Output of a DFT surrogate for real and hypothetical materials

1. Ni2FeIr in Fm-3m, (100) surface: ML-r²SCAN average surface stress (f_xx + f_yy)/2 (positive in tension) 2.3 N/m
2. orthorhombic Dy₅CoBi₂ in No. 62, (001) surface: ML-r2SCAN+rVV10 average surface stress (f_xx + f_yy)/2 (positive in tension) 0.4 N/m
3. orthorhombic LaFe₂SnN in No. 63, (100) surface: ML-r²SCAN average surface stress (f_xx + f_yy)/2 (positive in tension) 0.9 N/m
4. monoclinic Tl₃ThCl₇ in No. 8, (021) surface: ML-r2SCAN+rVV10 average surface stress (f_xx + f_yy)/2 (positive in tension) 0.1 N/m